Surrogate-model predictions

Q: What does surrogate r²SCAN+rVV10 give for BaAg5(0001) on BaAgSb(0001) (remark: this method failed a lab check: work of separation)?
A: The ideal work of separation is 0.84 J/m^2.

Q: What does surrogate r²SCAN+rVV10 give for ZnIn2Se4(100) on CuScO2(11-20)?
A: The ideal work of separation is 0.6 J/m^2.